Values estimated by a neural network for known or invented materials (not first-principles results).

Crystal & Symmetry & Method & Average linear CTE at 300 K (r2SCAN) [ppm/K] \\
\hline
orthorhombic Ce$_3$In$_2$GaSb$_6$ & Pmm2, orthorhombic & ML-r²SCAN, quasi-harmonic to first order & 14 \\